A fitted model's guesses for real and hypothetical materials (not calculations):

With ML-r²SCAN+rVV10, we obtain for Li2InAlSe4 in I-4 a hole mass of 1.1 m_e.
Calculations on AuCr4Te8Zr in F-43m with ML-r²SCAN+rVV10 yield a plasma frequency of 1.5 eV.
With ML-r2SCAN meta-GGA, we obtain for SrSc2(TeO3)4 in P-1 (remark: without LO-TO splitting) a top optical phonon of 811 cm⁻¹.
With ML-r2SCAN meta-GGA, we obtain for Hf3Th3ZnCrBi2Sb in P-1 a shear modulus of 42 GPa.